an ML model of the study of a defect (r²SCAN+rVV10, against HSE06's band edges, with one trapped carrier's self-interaction removed) predicts that P-site S (SP) in In2Al4AsP5 (Cm, No. 8) (remark: further charges may be stable) has a defect's formation energy in mid-gap, under the growth that favours it of 0.39 eV.
ML-r²SCAN with HSE06 band edges gives Cu-site Mg (MgCu) in CuBO2 (I-42d, No. 122) (in the growth environment that most promotes this defect) (remark: further charges may be stable) a formation energy with Fermi level in mid gap of 1.35 eV.
an ML model of the study of a defect (r²SCAN+rVV10, against HSE06's band edges) gives interstitial H in Bi4As2S3 (P-3m1) (remark: further charges may be stable) a defect's formation energy in mid-gap, under the growth that favours it of 0.52 eV.
ML-r²SCAN with HSE06 band edges predicts that a Cu vacancy defect (VCu) in SrLi3Be12CuP10 (Pm, No. 6) (in the growth environment that most promotes this defect) (remark: further charges may be stable) has a formation energy with Fermi level in mid gap of -0.20 eV.
ML-r²SCAN with HSE06 band edges predicts that As-site Te (TeAs) in Y3Zn3AsP2O3 (P21, No. 4) (in the growth environment that most promotes this defect) (remark: further charges may be stable) has a formation energy with Fermi level in mid gap of 0.93 eV.
an ML model of the study of a defect (r²SCAN, against HSE06's band edges, with one trapped carrier's self-interaction removed) predicts that the Cu interstitial (Cu_{i}) in Mg15SnTe16 (I-43m, No. 217) (remark: further charges may be stable) has a defect's formation energy in mid-gap, under the growth that favours it of 1.06 eV.
ML-r²SCAN with HSE06 band edges gives Ti on Si's site in K2TiSi3O9 (P63/m) (in the growth that favours it most) (remark: further charges may be stable) a formation energy with Fermi level in mid gap of 0.83 eV.
an ML model of the study of a defect (r²SCAN+rVV10, against HSE06's band edges) gives interstitial Au in Ge2As2Se5 (P-3m1) (remark: further charges may be stable) a defect's formation energy in mid-gap, under the growth that favours it of 1.00 eV.